* RbThAsO4 in P21/m: ML-r²SCAN shifted to the HSE06 gap zero-frequency electronic refractive index 1.8